Read every value below as a machine-learned estimate of what the stated method would give, not as a calculation or measurement. Some random noise has been added.

Estimated work of separation (relaxed separated slabs minus the joined interface, per unit area, with the impurity on its preferred side) for an interface holding 4.0e14 atoms/cm² of O between In(101) and polar orthorhombic hafnia-type HfO2(100) (remark: this method failed a lab check: a work of adhesion's change between two substrates) (estimated r2SCAN+rVV10): 1.6 J m-2.
The relaxed interfacial work of separation obtained with estimated r2SCAN+rVV10 for Ir(111) in contact with rutile-type TiO2(101) across an interface containing H impurities at 1.3e15 cm⁻² (remark: this method failed a lab check: a work of adhesion's change between two substrates) is about 0.70 J m-2.
For the Sn(100)/LiTaO3(10-10) stack with 3.6e14 B atoms per square centimetre between the layers (remark: not checked against measurements), the relaxed work of separation (impurity left on the energetically preferred surface) at the estimated r2SCAN meta-GGA level of theory is 0.03 J m-2.
Estimated film-substrate work of separation (including relaxation, with the impurity remaining on the surface where it is more stable) for TiO2-terminated SrTiO3(001) covered first with 0.56 ML of H and then with Na(110) (remark: not checked against measurements) (estimated r2SCAN meta-GGA): 1.5 J m-2.
Next is Mo(110) on KCl(001) with Si at an areal density of 12.3 nm^-2 between them (remark: not checked against measurements), where estimated r2SCAN meta-GGA puts the relaxed work of separation at 0.1 J m-2.
Our estimated r2SCAN meta-GGA estimate of the relaxed separation work (lower of the values for leaving the impurity on the film or on the substrate) for an interface holding N at 0.44 monolayer coverage between Cr(110) and NiGe(210) (remark: not checked against measurements) is 1.83 J m-2.
Estimated interfacial work of separation (both surfaces relaxed, impurity retained by the one that binds it more strongly) for Li(110) on N-terminated Ta2N(-12-11) with N at a dose of 2.0e14 cm^-2 between them (remark: not checked against measurements) (estimated r2SCAN meta-GGA): 2.6 J m-2.
For the Mo(110)-on-TaN-terminated Ta2N(10-11) interface carrying 6.3 atoms/nm² of Cl (remark: this method has passed no lab check, and failed one on pairs that react), the work of separation after relaxation at the estimated r2SCAN+rVV10 level of theory is 1.1 J m-2.
At the estimated r2SCAN+rVV10 level, the relaxed work of separation for In(101) on NbSi2(0001) with 1.0e15 atoms/cm² of O trapped beneath the film (remark: this method has passed no lab check, and failed one on pairs that react) is 0.9 J m-2.
